ML-r²SCAN predicts that sodium scandium tetrafluoride (No. 144) (evaluated at temperature T = 300 K) has a lattice thermal conductivity in 100 nm grains of 1.52 W/(m K).
ML-r²SCAN gives Zn2GaPN4 (No. 82) (evaluated at temperature T = 300 K) a lattice thermal conductivity in 100 nm grains of 13.2 W/(m K).
ML-r²SCAN gives barium bismuth gold telluride (BaBiAuTe3) (No. 11) (evaluated at temperature T = 300 K) a lattice thermal conductivity in 100 nm grains of 0.53 W/(m K).
ML-r²SCAN gives Rb2ScSi4O10Br (I4/m) (at 300 K) a lattice thermal conductivity in 100 nm grains of 1.52 W/(m K).
ML-r²SCAN gives nickel gallium selenide (NiGa2Se4) (No. 111) (evaluated at temperature T = 300 K) a lattice thermal conductivity in 100 nm grains of 5.8 W/(m K).
ML-r²SCAN predicts that calcium aluminum hydride (Ca2Al10H10) (No. 181) (evaluated at temperature T = 300 K) has a lattice thermal conductivity in 100 nm grains of 2.81 W/(m K).
ML-r2SCAN+rVV10 gives Al3In3Ag2As4Se4 (No. 4) (evaluated at temperature T = 300 K) a lattice thermal conductivity in 100 nm grains of 0.96 W/(m K).
ML-r2SCAN+rVV10 gives ordered BaTe0.2Se0.8 (No. 87) (evaluated at temperature T = 300 K) a lattice thermal conductivity in 100 nm grains of 3.22 W/(m K).
ML-r2SCAN+rVV10 gives ordered ZnTe0.25Se0.75 (No. 160) (evaluated at temperature T = 300 K) a lattice thermal conductivity in 100 nm grains of 5.9 W/(m K).
ML-r2SCAN+rVV10 predicts that Cs2MnSe2 (Pban) (at 300 K) has a lattice thermal conductivity in 100 nm grains of 0.54 W/(m K).
ML-r2SCAN+rVV10 gives indium aluminum bismuth antimonide (InAl2BiSb2) (No. 156) (evaluated at temperature T = 300 K) a lattice thermal conductivity in 100 nm grains of 6.4 W/(m K).
ML-r2SCAN+U predicts that lithium hexafluorogallate (No. 33) (evaluated at temperature T = 300 K) has a lattice thermal conductivity in 100 nm grains of 1.84 W/(m K).
ML-r²SCAN gives aluminum tantalate (No. 30) (evaluated at temperature T = 300 K) a lattice thermal conductivity in 100 nm grains of 5.3 W/(m K).
ML-r2SCAN+rVV10 predicts that nickel gold sulfide (NiAu4S3) (No. 5) (evaluated at temperature T = 300 K) has a lattice thermal conductivity in 100 nm grains of 1.40 W/(m K).
ML-r2SCAN+U gives Ra7Ca2Mn3V2O20 (No. 166) (evaluated at temperature T = 300 K) a lattice thermal conductivity in 100 nm grains of 1.39 W/(m K).
ML-r2SCAN+rVV10 gives CrSeO4 (P2/m) (at 300 K) a lattice thermal conductivity in 100 nm grains of 9.8 W/(m K).
ML-r²SCAN predicts that Mn2ZnGeS4 (Pmn21) (at 300 K) has a lattice thermal conductivity in 100 nm grains of 2.89 W/(m K).
ML-r²SCAN gives SeO3 (P63/m) (at 300 K) a lattice thermal conductivity in 100 nm grains of 3.09 W/(m K).
ML-r²SCAN gives TaTi6Ge2Bi4O24 (No. 33) (evaluated at temperature T = 300 K) a lattice thermal conductivity in 100 nm grains of 1.58 W/(m K).
ML-r²SCAN predicts that IrPTe (No. 198) (evaluated at temperature T = 300 K) has a lattice thermal conductivity in 100 nm grains of 14.3 W/(m K).
ML-r²SCAN gives magnesium scandium hafnium sulfide (MgSc2HfS6) (No. 146) (evaluated at temperature T = 300 K) a lattice thermal conductivity in 100 nm grains of 2.34 W/(m K).
ML-r²SCAN predicts that barium phosphide (BaP) (No. 189) (evaluated at temperature T = 300 K) has a lattice thermal conductivity in 100 nm grains of 1.77 W/(m K).
ML-r2SCAN+rVV10 gives indium potassium magnesium selenide (InKMgSe3) (No. 62) (evaluated at temperature T = 300 K) a lattice thermal conductivity in 100 nm grains of 0.73 W/(m K).
ML-r²SCAN predicts that titanium niobium lead oxide (Ti2Nb2Pb3O14) (No. 6) (evaluated at temperature T = 300 K) has a lattice thermal conductivity in 100 nm grains of 1.56 W/(m K).
ML-r²SCAN gives dysprosium niobate (No. 13) (evaluated at temperature T = 300 K) a lattice thermal conductivity in 100 nm grains of 4.7 W/(m K).
ML-r2SCAN+U gives calcium nickel oxide (Ca5Ni3O8) (No. 166) (evaluated at temperature T = 300 K) a lattice thermal conductivity in 100 nm grains of 4.9 W/(m K).
ML-r2SCAN+rVV10 gives magnesium selenide (No. 59) (evaluated at temperature T = 300 K) a lattice thermal conductivity in 100 nm grains of 4.09 W/(m K).
ML-r2SCAN+rVV10 predicts that Sr3Li3Y3S8O (No. 164) (evaluated at temperature T = 300 K) has a lattice thermal conductivity in 100 nm grains of 2.89 W/(m K).
ML-r²SCAN gives yttrium indium sulfide (Y3InS6) (No. 36) (evaluated at temperature T = 300 K) a lattice thermal conductivity in 100 nm grains of 1.82 W/(m K).
ML-r2SCAN+rVV10 gives SiBi3Se20 (No. 8) (evaluated at temperature T = 300 K) a lattice thermal conductivity in 100 nm grains of 0.394 W/(m K).
ML-r2SCAN+U predicts that zinc manganese titanium oxide (ZnMnTi2O6) (No. 146) (evaluated at temperature T = 300 K) has a lattice thermal conductivity in 100 nm grains of 3.76 W/(m K).
ML-r²SCAN predicts that Ag2ZnGeS4 (No. 82) (evaluated at temperature T = 300 K) has a lattice thermal conductivity in 100 nm grains of 0.61 W/(m K).